compound, symmetry, theory, remark, band gap Eg including spin-orbit coupling (r2SCAN) [eV]
Sn(OH)Br, I-4, ML-r2SCAN + SOC, -, 2.7
aluminum niobium oxide AlNbO4, Pca2_1, ML-r2SCAN + SOC, -, 3.5
Rh2Te2ICl, Cm, ML-r2SCAN + SOC, -, 0.6
calcium silver antimonide CaAgSb, F-43m, ML-r2SCAN + SOC, -, 0.3
KRb2Mg6B3F24, Fd-3m, ML-r2SCAN + SOC, -, 8.1
LaCe2SmSe2O4, P21, ML-r2SCAN + SOC, 4f levels left out, 0.5
Ca4PCl5, Immm, ML-r2SCAN + SOC, -, 2.3
CuP4S3Al, C2, ML-r2SCAN + SOC, -, 1.4
bismuth gallium oxide Bi3Ga5O12, Ia-3d, ML-r2SCAN + SOC, -, 3.1
ZnAlSbTe, I212121, ML-r2SCAN + SOC, -, 1.4
Sr2ZnHfS5, Cmc21, ML-r2SCAN + SOC, -, 1.4
CsRb2ClO5, R-3, ML-r2SCAN + SOC, -, 3.7
AgSbS2, C2/c, ML-r2SCAN + SOC, -, 1.6
CdCuF5, Immm, ML-r2SCAN + SOC, -, 1.3
PbIn2Cl4, Pbam, ML-r2SCAN + SOC, -, 2.1
potassium calcium uranium sulfide K2Ca2US6, C2/m, ML-r2SCAN + SOC, -, 1.1
In4Bi4Te9Se3, Cc, ML-r2SCAN + SOC, -, 0.7
C12H16N4NiO4S, C2/c, ML-r2SCAN + SOC, -, 2.5
Ag3YAs2O6, P-3m1, ML-r2SCAN + SOC, -, 2.3
Cs2SeI6, Fm-3m, ML-r2SCAN + SOC, -, 0.9
CaCd2(SbO4)2, P-3m1, ML-r2SCAN + SOC, -, 2.1
CaZn(PO4)(OH), P2_12_12_1, ML-r2SCAN + SOC, -, 4.7
lead zirconium oxide PbZr3O7, P2_1/m, ML-r2SCAN + SOC, -, 3.4
C14H21Br3OSi, P-1, ML-r2SCAN + SOC, -, 3.8